# Predictions of a model fitted to DFT for materials that may not exist (not calculations)

With ML-r2SCAN, we obtain for Ce1 Ni9 Si2 in I4_1/amd a plasma frequency ωp of 2.25 eV.
Calculations on Ba3 Bi5 La3 Pd33 Te1 in Pmmm with ML-r2SCAN yield a plasma frequency ωp of 2.44 eV.
With ML-r2SCAN, we obtain for Au1 Ba1 in Pnma a plasma frequency ωp of 2.77 eV.
With ML-r2SCAN, we obtain for Au5 Ca4 Pd2 in P2/m a plasma frequency ωp of 4.29 eV.
With ML-r2SCAN, we obtain for Mg4Rh2PdAu in R3m a plasma frequency ωp of 5.19 eV.
Calculations on Ir4 Li5 Pd2 Rh4 Sr5 in Pm with ML-r2SCAN+rVV10, from the Fermi surface yield a ⟨ħω_p⟩ of 2.91 eV.
Calculations on Ga5 Hf6 W1 in Cmmm with ML-r2SCAN yield a plasma frequency ωp of 2.79 eV.
Calculations on cubic Laves phase TaCr2 with ML-r2SCAN yield a plasma frequency ωp of 4.06 eV.
Calculations on Au4 Ru2 Se6 Y21 in Amm2 with ML-r2SCAN yield a plasma frequency ωp of 1.62 eV.
Calculations on La2MgSn8 in P4/mmm with ML-r2SCAN yield a plasma frequency ωp of 5.19 eV.
Calculations on B2 Li2 Rh3 in Pbam with ML-r2SCAN yield a plasma frequency ωp of 3.91 eV.
Calculations on La2Fe9Ca in Cmmm with ML-r2SCAN yield a plasma frequency ωp of 2.77 eV.
Calculations on Al1 Fe8 La3 in P2_1 with ML-r2SCAN yield a plasma frequency ωp of 1.67 eV.
With ML-r2SCAN, we obtain for ordered CaSn0.5Ge0.5 in P4/mmm a plasma frequency ωp of 6.37 eV.
With ML-r2SCAN, we obtain for Bi2 La4 O1 in I4/mmm a plasma frequency ωp of 2.85 eV.
With ML-r2SCAN, we obtain for Ag1 Mg1 Y4 Zn2 in R-3m a plasma frequency ωp of 3.32 eV.